{"compound": "Li2HoYTe4", "space_group": "P-3m1, trigonal", "system": "magnesium-for-yttrium substitution (Mg_{Y}), defect formation energy minimized over growth conditions", "method": "ML-r2SCAN+rVV10 with HSE06 band edges", "remark": "further charges may be stable", "energy of defect formation with the Fermi level at the gap centre [eV]": 0.1}
{"compound": "Ba2MgGe2O7", "space_group": "C2/c, monoclinic", "system": "magnesium vacancy (V_{Mg}), defect formation energy minimized over growth conditions", "method": "ML-r2SCAN with HSE06 band edges", "remark": "further charges may be stable", "energy of defect formation with the Fermi level at the gap centre [eV]": 2.9}
{"compound": "CaHf2Ga3Cu12Pd18", "space_group": "P4/nmm", "method": "ML-r²SCAN", "K_0 [GPa]": 163}
{"compound": "Fm-3m Au(111) on Pnma NaMgF3(101)", "method": "ML-r2SCAN+rVV10 with HSE06 band edges", "remark": "this method failed a lab check", "electron Schottky barrier [eV]": 4.5}
{"compound": "crystalline VN–HfO2 interface", "method": "ML-r²SCAN", "remark": "a learned potential made the glass; this method failed a lab check", "WF_eff [eV]": 4.1}
{"compound": "Nb2O5", "space_group": "P-1", "method": "ML-r2SCANh", "remark": "without LO-TO splitting", "ω_max(Γ) [1/cm]": 956}
{"compound": "Sr4Si7", "space_group": "C2/m, monoclinic", "method": "ML-r²SCAN", "heat of formation [eV per atom]": -0.4}
{"compound": "Ca2Sn3O8", "space_group": "C2/m, monoclinic", "system": "(110) facet", "method": "ML-RPBE", "DFT-RPBE adsorption energy E_ads of H [eV]": 0.0}
{"compound": "BeCrN2", "space_group": "R3m, rhombohedral", "system": "hydrogen interstitial defect (H_{i})", "method": "an ML model of the study of a defect (r2SCAN, against HSE06's band edges)", "remark": "further charges may be stable", "defect formation enthalpy at mid-gap E_F under the growth conditions most favourable to the defect [eV]": 2.4}
{"compound": "NaLiCa6PuTi16S35", "space_group": "P21/m", "method": "ML-r²SCAN", "estimated band gap [eV]": 0.0}
{"compound": "Nb6RhAu", "space_group": "Pm-3, cubic", "method": "ML-r²SCAN", "Drude plasma energy ħΩ_p [eV]": 3.1}
{"compound": "Ca4FeSnO8", "space_group": "P4/mmm, tetragonal", "method": "ML-HSE06", "estimated band gap [eV]": 0.1}